## CdTe(110) on top of InAs(110)
ML-r2SCAN+rVV10 with HSE06 band edges results
valence band offset of CdTe with respect to InAs: -0.3 eV

## CoAl(110)/AlF$_3$(11$\bar{2}$0) (rhombohedral trifluoride type) interface
ML-r2SCAN+rVV10 with HSE06 band edges results
n-type SBH: 2.3 eV

## Si$_5$H$_{18}$C$_5$NO$_2$ in C2/c, no. 15
ML-r2SCAN+rVV10 results
hole effective mass: 9 m_e

## PdS$_2$(001) on top of CuGaS$_2$(110)
ML-r2SCAN+rVV10 with HSE06 band edges results
valence band offset of PdS$_2$ with respect to CuGaS$_2$: 0.4 eV

## K0.5Ag0.5NbO3/NaNbO3 on LaAlO3(001)
an ML model of a dielectric-dependent hybrid+SOC results
remark: this method failed a lab check
conduction band offset of NaNbO$_3$ with respect to K$_{0.5}$Ag$_{0.5}$NbO$_3$: 0.3 eV

## amorphous B44Lu35Ti21 oxide
ML-r2SCAN+rVV10 results
remark: a learned potential made the glass
mass per unit volume: 5.4 g/cc

## LiGdCd$_7$Mg$_7$Se$_8$S$_8$(010) slab in Cm, no. 8
ML-r2SCAN+rVV10 results
ionization energy: 6.2 eV

## PdPt8B5 in C2/m
ML-DFT-r2SCAN results
B$_0$: 220 GPa

## AlY4SbS9 in R-3, temperature: 300 K
ML-DFT-r2SCAN results
isotopically pure lattice thermal conductivity: 1.6 W/m·K

## lanthanum titanium antimonide La$_2$TiSb$_2$ in I$\bar{4}$2d, no. 122, (116) surface
ML-r2SCAN+rVV10 results
E$_{surf}$: 1.1 J/m²

## In$_2$Ga$_3$Co$_{10}$Ir$_4$Pt$_6$ in Cm, no. 8
ML-DFT-r2SCAN results
B$_0$: 203 GPa

## FeMo on a SiO$_2$ substrate
ML-DFT-r2SCAN results
remark: a learned potential made the glass
unrelaxed work of separation: 1.8 J/m²

## Ba$_{0.8}$Ga$_{0.2}$O$_{0.8}$N$_{0.2}$ deposited on SiGe$_3$
ML-r2SCAN with hybrid band edges results
remark: a learned potential made the glass; this method failed a lab check
conduction band offset (Ba$_{0.8}$Ga$_{0.2}$O$_{0.8}$N$_{0.2}$ minus SiGe$_3$): 0.9 eV

## LiLu$_2$AgMg$_8$Te$_{12}$ in Pm, no. 6
ML-DFT-r2SCAN results
enthalpy of formation: -1.1 eV per atom

## Ca$_{0.5}$Pb$_{0.5}$ZrO$_3$/PbZr$_{0.25}$Ti$_{0.75}$O$_3$ interface, strained to SrZrO$_3$ (001)
an ML model of a dielectric-dependent hybrid+SOC results
remark: this method failed a lab check
conduction band offset of PbZr$_{0.25}$Ti$_{0.75}$O$_3$ with respect to Ca$_{0.5}$Pb$_{0.5}$ZrO$_3$: -1.9 eV

## β-(Al$_{0.625}$Ga$_{0.375}$)$_2$O$_3$/β-Ga$_2$O$_3$ interface, strained to β-Ga$_2$O$_3$ (001)
an ML model of a dielectric-dependent hybrid+SOC results
remark: this method failed a lab check
conduction band offset of β-Ga$_2$O$_3$ with respect to β-Al$_{1.25}$Ga$_{0.75}$O$_3$: -1.1 eV

## amorphous AlLaO$_x$ (Al:La = 91:9)
ML-DFT-r2SCAN results
remark: a learned potential made the glass
predicted gap with tail states: 4.1 eV

## Li$_3$AlGeO$_5$ in Pna2$_1$, no. 33
ML-DFT-r2SCAN results
hole effective mass: 7 m_e

## Fr$_4$Pa$_3$Si$_4$Se$_{17}$ in C2/m, no. 12
ML-DFT-HSE06 results
predicted bandgap: 1.4 eV

## Al$_{0.1875}$Ga$_{0.8125}$As$_{0.4375}$Sb$_{0.5625}$/InGaAs (In content 56.25%) interface, strained to In$_{0.5}$Al$_{0.5}$As (001)
ML-HSE06+SOC results
remark: this method failed a lab check
conduction band offset of In$_{0.5625}$Ga$_{0.4375}$As with respect to Al$_{0.1875}$Ga$_{0.8125}$As$_{0.4375}$Sb$_{0.5625}$: -0.7 eV

## amorphous Ta$_{0.59}$Al$_{0.36}$Si$_{0.05}$O$_{2.11}$
ML-DFT-r2SCAN results
remark: a learned potential made the glass
static dielectric constant: 13

## ZnSe(110)/cubic C(111)
ML-r2SCAN+rVV10 results
remark: this method failed a lab check
work of separation: 2.2 J/m²

## Li2PtS3 in P-31m
ML-DFT-r2SCAN results
enthalpy of formation: -1.0 eV per atom

## intermetallic Ru$_2$VIn in P4/mmm, no. 123
ML-DFT-r2SCAN results
enthalpy of formation: -0.2 eV per atom